crystal & space group & theory & reflectance at a wavelength of 450 nm [%] \\
\hline
Ca2Rh4MnP3 & P4mm & ML-r²SCAN & 47.1 \\
Y$_5$Al$_2$C$_3$ & R$\bar{3}$m & ML-r²SCAN & 38.7 \\
Y$_6$P$_5$Ge & Cmmm & ML-r²SCAN & 31.9 \\
Ta$_4$InBiN$_2$ & P$\bar{6}$m2 & ML-r²SCAN & 52.0 \\
Ca$_2$YHfP$_4$ & Cccm & ML-r2SCAN+rVV10 & 28.7 \\
SmIr$_4$In & F$\bar{4}$3m & ML-r²SCAN & 63.6 \\
Sr$_4$Ga$_2$Si$_5$ & P2/m & ML-r²SCAN & 44.9 \\
Sc$_2$CuAg & P4/mmm & ML-r²SCAN & 31.7 \\
Ni$_3$Pt$_4$Zn & I4/mmm & ML-r²SCAN & 62.1 \\
CaMgPtIn & R3m & ML-r²SCAN & 43.8 \\
YAg$_4$In & F$\bar{4}$3m & ML-r²SCAN & 64.8 \\
Y3PtIn & C2/m & ML-r²SCAN & 44.8 \\